Estimates, from a fitted model

For each compound: ML-estimated formation energy [eV/at.]; ML-estimated Debye temperature [kelvins]; ML-estimated thermal conductivity [W/(m K)]
TbITe -1.60 150 1.36
Cs2Pd4Zn -0.26 150 14.2
Ce2Cl10K2Pb -2.34 190 0.70
Ho2O9Sn2Zr -3.08 500 1.84
SnCl4 (tetrachlorostannane) -1.07 130 1.25
Mn3Sb6Te13Ge -0.23 170 0.83
Eu3ClO4 -3.31 320 3.85
O13Os6Zn -1.07 430 10.0
Te9Zn -0.08 150 0.77
AgPt2 0.02 260 57
Y6CrSe12 -1.79 250 0.95
TiAl2.4Zn0.6 -0.40 580 38.8
CaCu3 -0.10 290 77
Zr2O3 (dizirconium trioxide) -3.36 540 9.0
Cs5RbLuSc2Cl15 -2.47 180 0.69
Zn0.9Fe0.1O -1.78 420 10.3
H2Se (selenium hydride) -0.06 170 4.19
Be13Tb -0.18 900 48.8
K2PdBr6 (potassium hexabromopalladate) -1.12 140 0.78
PbMn2O6 -1.58 450 7.2
CCl2 -0.19 170 3.67
Nd0.02Y2.98Ga5O12 -2.94 580 8.0
BaCa6Ce3Er2Te16 -1.67 190 0.72
Al2EuHgMoS8 -1.12 230 0.92
SmOF (samarium oxide fluoride) -4.18 390 4.87
RbLuTe2 -1.52 170 1.68
ClHgMgS (space group No. 33) -1.23 190 1.07
AlBr (aluminum(I) bromide) -0.88 210 2.38
Rh5Sm -0.26 330 25.4
EuYTe3 -1.63 180 1.14
ScTb2 -0.09 200 8.4
Co3N (tricobalt nitride) 0.03 430 6.7